{"formula": "rutile-type SiO2(100)–CuZn(110) interface", "xc": "ML-r2SCAN+rVV10", "remark": "this method failed a lab check", "Young contact angle θ_Y [degrees]": 144}
{"formula": "Ag2GaCrO4", "sg": "P-3m1, trigonal", "xc": "ML-r2SCAN+U", "phonon cutoff frequency [1/cm]": 698}
{"formula": "NiPd4Cu", "sg": "R-3m", "xc": "ML-r²SCAN", "44 component of the elastic stiffness tensor in Voigt notation [GPa]": 55.7}
{"formula": "SrAgAu4", "sg": "F-43m, cubic", "xc": "ML-r²SCAN", "reflectance R(λ_dip) [%]": 45.6}
{"formula": "RaSbS2F", "sg": "P4/nmm, tetragonal", "xc": "ML-r²SCAN", "m_e* in the ab plane [mₑ]": 0.091}
{"formula": "C26H32Cl2NiN4O2", "sg": "P-1, triclinic", "xc": "ML-r2SCAN+rVV10 shifted to the HSE06 gap", "threshold energy for direct absorption of 10 per micrometer [eV]": 4.95}
{"formula": "Y9Co2Ni4Ru2W", "sg": "P4/mmm, tetragonal", "xc": "ML-r²SCAN", "min. plasma freq. [eV]": 2.63}
{"formula": "Ca2CoO4", "sg": "Pnma", "case": "(100) surface, from the bulk band edges", "xc": "ML-r2SCAN+U", "conduction band minimum below the vacuum level [eV]": 2.66}
{"formula": "Ba2Li3CaBi6S8I4", "sg": "P4mm, tetragonal", "xc": "ML-r2SCAN+rVV10", "min. plasma freq. [eV]": 0.04}
{"formula": "NOF", "sg": "Pc", "xc": "ML-r2SCAN+rVV10 and r2SCAN", "effective mass of the hole polaron [mₑ]": 12.3}
{"formula": "FeMo6PdPt", "sg": "P2, monoclinic", "xc": "ML-r²SCAN", "44 component of the elastic stiffness tensor in Voigt notation [GPa]": 99.1}
{"formula": "La3MgFe2Ge8Ir2", "sg": "P-3m1, trigonal", "xc": "ML-r²SCAN", "crystallographic density D_x [g/cm³]": 8.07}
{"formula": "Ca8N4Se", "sg": "F-43m, cubic", "case": "at 300 kelvin", "xc": "ML-r²SCAN", "phononic part of the thermal conductivity [W/mK]": 2.84}
{"formula": "C13H9MnNO5", "sg": "Imma, orthorhombic", "xc": "ML-r2SCAN+rVV10 and HSE06", "highest polar LO phonon frequency [1/cm]": 3358}
{"formula": "Aea2 Si2CN4(100) on Pnma LaGaO3(100)", "xc": "ML-r2SCAN+rVV10 with HSE06 band edges", "CBO (film − the substrate) [eV]": 1.46}
{"formula": "CaEu3Rh8", "sg": "R3m", "xc": "ML-r²SCAN", "remark": "probably metallic, and in good metals electrons carry most of the heat", "theoretical minimum κ_L [W/mK]": 0.707}